Machine-learning estimates for real and hypothetical materials (not simulated directly):

ML-DFT-r2SCAN gives ZnSnS$_2$O$_8$ in R$\bar{3}$ an ion-clamped dielectric constant of 3.42.
ML-DFT-HSE06 gives V$_9$Ba$_4$Si$_2$N$_2$O$_{35}$ in P$\bar{1}$ an ion-clamped dielectric constant of 3.51.
ML-DFT-HSE06 predicts that Pt$_2$Al$_2$O$_7$ in I$\bar{4}$ has an ion-clamped dielectric constant of 5.15.
ML-DFT-HSE06 gives MgNb2O6 in Pmma an ion-clamped dielectric constant of 4.50.
ML-DFT-HSE06 gives ordered InSe$_{0.75}$Te$_{0.25}$ in P6$_3$mc an ion-clamped dielectric constant of 7.21.
ML-r2SCAN+U and HSE06 gives Sc$_2$NiO$_4$ in P$\bar{1}$ an ion-clamped dielectric constant of 4.17.
ML-DFT-HSE06 predicts that TiNbO4 in P21/c has an ion-clamped dielectric constant of 6.07.
ML-PBE0 gives MoCu$_6$MgP$_2$O$_{13}$ in P2/c an ion-clamped dielectric constant of 3.96.
ML-DFT-r2SCAN gives NbAgCs$_2$Te$_4$ in Fddd an electronic dielectric permittivity ε$_{el}$ (r2SCAN meta-GGA) of 5.44.
ML-DFT-HSE06 gives kotoite-type Mg$_3$B$_2$O$_6$ an ion-clamped dielectric constant of 2.72.
ML-DFT-r2SCAN predicts that ordered Hf$_{0.25}$Zr$_{0.75}$Ta$_{0.75}$Nb$_{0.25}$O$_4$F in P3m1 has an ion-clamped dielectric constant of 4.26.
ML-DFT-r2SCAN predicts that Li2ZrMoN4 in Pc has an ion-clamped dielectric constant of 6.85.
ML-HSE06, on the structure from r2SCAN+rVV10 gives HgThTe2 in Fm-3m an optical dielectric constant ε$_∞$ calculated with HSE06 of 12.7.
ML-r2SCAN and r2SCAN+rVV10 predicts that ordered Tl$_2$Ge$_{0.5}$Si$_{0.5}$S$_3$ in P1 has an ion-clamped dielectric constant of 6.67.
ML-DFT-HSE06 gives Cr$_2$GeO$_4$ in Fddd an ion-clamped dielectric constant of 4.11.
ML-HSE06, on the structure from r2SCAN+U gives V$_4$TiMnO$_{14}$ in P$\bar{3}$ an ion-clamped dielectric constant of 4.50.
ML-DFT-HSE06 gives MoCaO$_4$ in P2$_1$ an ion-clamped dielectric constant of 3.51.
ML-DFT-HSE06 predicts that Al$_3$YCaO$_7$ in Cmm2 has an ion-clamped dielectric constant of 2.92.
ML-r2SCAN and r2SCAN+rVV10 predicts that Na$_3$AsO$_4$·8H$_2$O in P1 has an ion-clamped dielectric constant of 2.26.
ML-DFT-HSE06 gives Na$_2$HAsO$_4$ in P2$_1$/c an ion-clamped dielectric constant of 2.39.
ML-r2SCAN+U and HSE06 gives ZnNi2BiO6 in P1 an ion-clamped dielectric constant of 6.63.
ML-DFT-r2SCAN gives Ag$_2$CsCS$_3$ in P2$_1$/c an electronic dielectric permittivity ε$_{el}$ (r2SCAN meta-GGA) of 4.97.
ML-DFT-r2SCAN gives Sr3AcH9 in Imm2 an electronic dielectric permittivity ε$_{el}$ (r2SCAN meta-GGA) of 4.21.
ML-r2SCAN and r2SCAN+rVV10 gives ordered BiSbS$_{1.5}$Se$_{1.5}$ in R3m an ion-clamped dielectric constant of 16.0.
ML-DFT-HSE06 predicts that GaY$_3$GeS$_7$ in P6$_3$ has an ion-clamped dielectric constant of 6.71.
ML-DFT-HSE06 gives MgKCl$_3$ in P6$_3$/mmc an ion-clamped dielectric constant of 2.59.
ML-DFT-r2SCAN gives Lu$_2$ErLaO$_6$ in Pmc2$_1$ an electronic dielectric permittivity ε$_{el}$ (r2SCAN meta-GGA) of 4.26.
ML-DFT-r2SCAN predicts that YSbS3 in Pnma has an electronic dielectric permittivity ε$_{el}$ (r2SCAN meta-GGA) of 8.2.
ML-r2SCAN and r2SCAN+rVV10 predicts that CuCaSbS$_3$ in Pmn2$_1$ has an ion-clamped dielectric constant of 8.6.
ML-DFT-HSE06 gives Nb$_3$BrCl$_7$ in Cm an ion-clamped dielectric constant of 5.54.
ML-DFT-HSE06 gives Ca5Ge2N6 in C2/c an ion-clamped dielectric constant of 4.82.
ML-DFT-r2SCAN gives ZnSi$_3$C$_3$O in P1 an ion-clamped dielectric constant of 5.95.